Predictions of a model fitted to DFT for real and hypothetical materials

When AgMg(110) on rhombohedral trifluoride-structured AlF$_3$(10$\bar{1}$0) is calculated with ML-r2SCAN+rVV10 with HSE06 band edges, the E$_c$ − E$_F$ at the interface is 2.34 eV. We ran ML-r2SCAN on trigonal Zr$_2$CoAgSn$_2$ in P3m1 and found that its elastic shear modulus is 59 GPa. We ran an ML model of the study of adsorption in HSE06 (starting from r2SCAN+rVV10's structures) on a ($\bar{1}$11)-oriented surface of triclinic NaCu$_5$I$_{12}$ in P$\bar{1}$ and found that its ΔE$_{ads}$(CO) at the HSE06 level is -0.11 eV. When a (001)-oriented surface of orthorhombic MgC$_2$O$_4$ in Pmna (from the bulk band edges) is calculated with ML-HSE06, the ionisation energy is 8.44 eV. When a CuGaTe$_2$(110) (I$\bar{4}$2d)/FeSi(110) (P2$_1$3) heterostructure is calculated with ML-r2SCAN+rVV10 with HSE06 band edges, the band offset VBM(CuGaTe$_2$) − VBM(FeSi) is 0.05 eV. When monoclinic Hf$_4$Zr$_2$Hg$_3$Au$_3$ in C2 is calculated with ML-r2SCAN, the incompressibility is 131 GPa. When monolayer α-In2Se3 (tetrahedral In down) on Bi(0001) is calculated with ML-r2SCAN+rVV10, the ideal work of separation (unrelaxed) is 0.24 J m-2. When a neutral O monovacancy in cubic IrO$_3$ in Im$\bar{3}$ (at the O-rich extreme) is calculated with ML-r2SCAN, the formation energy E$_f$ is 1.58 eV. When TmFe4B in P6/mmm is calculated with ML-PBEsol, the room-temperature resistivity is 30.8 uOhm cm. We ran ML-r2SCAN on orthorhombic Y$_6$MgNi$_2$ in Immm and found that its predicted energy gap is 0.00 eV. When amorphous Si87Al13 oxynitride with 10% N is calculated with ML-r2SCAN+rVV10 (remark: a learned potential made the glass), the ρ is 2.37 g/cm^3. We ran ML-r2SCAN on amorphous Fe73Co17Zr10 (remark: a learned potential made the glass) and found that its ρ is 7.72 g/cm^3. When a substitutional N impurity at the Se site in monoclinic ScSbSe$_3$ in P2$_1$/m is calculated with ML-HSE06 (remark: further charges may be stable), the (0/-) defect level above the top of the valence band is 0.02 eV. When a (201)-oriented surface of perovskite YVO$_3$ in Pnma is calculated with ML-r2SCAN+U+rVV10, the surface energy γ is 1.82 J m-2. We ran ML-r2SCAN+U on hexagonal Cu$_3$(InO$_3$)$_2$ in P$\bar{6}$2m and found that its formation energy per atom is -1.15 eV atom⁻¹. When monoclinic La$_3$Zn$_5$Cr$_3$O$_{13}$F$_7$ in C2/m is calculated with ML-r2SCAN, the hole effective mass m$_p$* is 7.7 m_e. We ran ML-r2SCAN on tetragonal Zn$_3$BP$_4$ in I$\bar{4}$2m and found that its predicted energy gap is 0.00 eV. When amorphous Fe74Hf16Ta10 oxide is calculated with ML-r2SCAN+rVV10 (remark: a learned potential made the glass), the formation energy per atom (E$_{form}$) is -2.52 eV atom⁻¹. We ran ML-r2SCAN on a largely disordered AgOs gate on amorphous Al$_2$O$_3$, interfacial oxygen 4.5 nm⁻² (remark: a learned potential made the glass; this method failed a lab check) and found that its eWF is 5.30 eV. We ran ML-r2SCAN+rVV10 with HSE06 band edges on Im-3m Nb(100) on Pn-3m SiC2N4(100) (remark: this method failed a lab check) and found that its E$_c$ − E$_F$ at the interface is 2.67 eV. We ran ML-GW (G₀W₀@r2SCAN) on tetragonal DyOF in P4/nmm (remark: 4f levels left out) and found that its predicted energy gap is 7.72 eV. We ran ML-HSE06 on trigonal Na$_4$La$_3$Hf$_8$ScS$_{24}$ in P3m1 and found that its predicted energy gap is 2.31 eV. We ran ML-r2SCAN with HSE06 band edges on a substitutional Br impurity at the Se site in orthorhombic Ag$_3$PSe$_4$ in Pmn2$_1$ (in the growth regime where the defect forms most readily) (remark: further charges may be stable) and found that its formation energy for E$_F$ in the middle of the band gap is 1.21 eV. When tetragonal Nb$_2$Re$_2$NiW in I422 is calculated with ML-r2SCAN, quasi-harmonic to first order, the mean linear thermal expansion coefficient at 300 K from r2SCAN is 5.6 ppm/°C.